Estimated by a model fitted to DFT

We ran ML-predicted HSE06 on the Na_Hf-P_Zr pair in HfZrO4 (Pc) (an ordered alloy) and found that its binding energy (positive if they attract) (Na_Hf(-1) + P_Zr(+1) → Na_Hf–P_Zr(0)) is 1.24 eV. When a complex of Cl at an interstitial site and one Ag atom in place of a host C atom at nearest-neighbour separation in C (Fd-3m) is calculated with ML-predicted HSE06, the binding energy (positive if they attract) (between neutral defects) is 4.89 eV. When a complex of a boron atom occupying an aluminum site and a Ni_i interstitial in wurtzite AlN is calculated with ML-estimated HSE06, the stabilization energy of the pair in B_Al(0) + Ni_i(0) → B_Al–Ni_i(0) is 0.73 eV. We ran surrogate HSE06 on a nearest-neighbor pair of F replacing an O atom and Be in place of one Hf atom in monoclinic HfO2 (P21/c) and found that its binding energy (Fermi level at mid-gap) is 1.17 eV. When one In atom in place of a host Ca atom as a nearest neighbour of Mg on the Ca sublattice in CaF2 (Fm-3m) is calculated with ML-estimated HSE06, the E_B (neutral) is 0.15 eV. We ran ML-estimated HSE06 on the Ga-on-O substitution with one Ti atom in place of a host In atom as its nearest neighbour in bixbyite In2O3 (Ia-3) and found that its binding energy (Fermi level at the conduction band's bottom) is 1.02 eV. We ran ML-predicted HSE06 on an interstitial Na atom next to interstitial Fe in α-quartz SiO2 (P3221) and found that its binding energy for E_F pinned at the conduction band's bottom is 0.79 eV. When a complex of the Li interstitial and a single Zr atom replacing Ga at nearest-neighbour separation in monoclinic Ga2O3 is calculated with ML-estimated HSE06, the fixed-charge binding energy (q = +2) is -0.39 eV. We ran surrogate HSE06 on the nearest-neighbour pair of an interstitial H atom and Cu at an interstitial site in zinc-blende GaP (F-43m) and found that its complex binding energy with E_F at the valence band's top is -0.16 eV. We ran estimated HSE06 on an extra, interstitial N atom beside Sr replacing a Zr atom in m-ZrO2 and found that its pair binding energy for a Fermi level at mid-gap is 0.96 eV. When a complex of a single N atom replacing O and Se substituting for O at nearest-neighbour separation in α-Al2O3 is calculated with ML-HSE06, the binding energy with pair and constituents neutral is 0.45 eV. We ran ML-estimated HSE06 on a single N vacancy next to Hf at a site normally held by Si in β-Si3N4 and found that its binding energy (positive if they attract) (Hf_Si(0) + v_N(-1) → Hf_Si–v_N(-1)) is 2.04 eV. We ran estimated HSE06 on the 1NN complex of La occupying one In site with one As atom in place of a host Zn atom in crystalline InGaZnO4, with Ga and Zn ordered in rows and found that its binding energy of the +3 complex is 0.15 eV. When a complex of Se on the O site and a vacant O site in quartz-type GeO2 is calculated with surrogate HSE06, the binding energy (positive if they attract) (Se_O(+1) + v_O(+2) → Se_O–v_O(+3)) is -0.31 eV. When Fe substituting for Ga and Ta on the Ga sublattice on neighbouring sites in wurtzite GaN (P63mc) is calculated with surrogate HSE06, the energy released by the reaction Fe_Ga(0) + Ta_Ga(+2) → Fe_Ga–Ta_Ga(+2) is 0.11 eV. We ran ML-predicted HSE06 on a complex of substitutional copper on the gallium sublattice and interstitial fluorine in zinc-blende GaAs (F-43m) and found that its equilibrium binding energy at the valence band's top is 0.4 eV. When a complex of In substituting for Cd and one Si atom in place of a host Cd atom at nearest-neighbour separation in zinc-blende CdTe (F-43m) is calculated with ML-predicted HSE06, the reaction energy gain for In_Cd(+1) + Si_Cd(+2) → In_Cd–Si_Cd(+3) is -0.44 eV. We ran estimated HSE06 on the Se_O substitutional defect next to the N-on-O substitution in hexagonal La2O3 and found that its neutral binding energy is 0.36 eV. When a nearest-neighbor pair of a Co atom at an interstitial site and an O_N substitution in Si2N2O (Cmc21) is calculated with surrogate HSE06, the binding energy of the pair in charge state -2 is 1.82 eV. When the first-neighbour pair formed by the La-on-Zn substitution and the S-on-O substitution in wurtzite ZnO is calculated with ML-estimated HSE06, the energy released by the reaction La_Zn(+1) + S_O(0) → La_Zn–S_O(+1) is -0.16 eV. We ran estimated HSE06 on the nearest-neighbour pair of one Y atom in place of a host Mo atom and substitutional Mn on the Mo site in 2H-MoS2 (P63/mmc) and found that its binding energy with the Fermi level at the valence band's top is 0.62 eV. We ran estimated HSE06 on the 1NN complex of an interstitial Fe atom with La on the Sn sublattice in litharge-type SnO and found that its binding energy (positive if they attract) (La_Sn(-1) + Fe_i(+2) → La_Sn–Fe_i(+1)) is 0.93 eV. When Zn in place of one Y atom paired with a Be interstitial in bixbyite Y2O3 is calculated with ML-HSE06, the charge-conserving binding energy for Zn_Y(-3) + Be_i(0) → Zn_Y–Be_i(-3) is 0.96 eV. When an extra F atom between lattice sites directly beside B substituting for C in 4H-SiC (P63mc) is calculated with ML-HSE06, the binding energy (positive if they attract) (B_C(0) + F_i(+1) → B_C–F_i(+1)) is 2.17 eV. We ran estimated HSE06 on Ru on Si's site next to interstitial Mn in silicon and found that its energy released by the reaction Ru_Si(-1) + Mn_i(0) → Ru_Si–Mn_i(-1) is 1.34 eV. We ran ML-predicted HSE06 on the nearest-neighbour pair of a single Cu atom replacing Al and one Si atom in place of a host O atom in rhombohedral LaAlO3 (R-3c) and found that its binding energy (positive if they attract) (Fermi level at the valence band's top) is 1.04 eV. When Fe at an interstitial site and the F interstitial on neighbouring sites in diamond-cubic Ge is calculated with ML-estimated HSE06, the binding energy (positive if they attract) (between neutral defects) is 1.06 eV. When a nearest-neighbor pair of a V_N vacancy and a Re_B substitution in bulk hexagonal BN is calculated with estimated HSE06, the neutral binding energy is 4.85 eV. When one Fe atom in place of a host Si atom immediately neighbouring an extra O atom between lattice sites in zinc-blende SiGe (an ordered alloy) is calculated with surrogate HSE06, the neutral-state association energy is 0.35 eV. We ran ML-estimated HSE06 on the nearest-neighbour configuration of a single Ga atom replacing P and substitutional La on the In site in zinc-blende InP and found that its binding energy evaluated at mid-gap is 0.19 eV. When a single Ca atom replacing Ga immediately neighbouring one In atom in place of a host Ga atom in CuAu-I ordered InGaAs2 (an ordered alloy) is calculated with ML-predicted HSE06, the binding energy (positive if they attract) (Ca_Ga(-1) + In_Ga(0) → Ca_Ga–In_Ga(-1)) is -0.08 eV.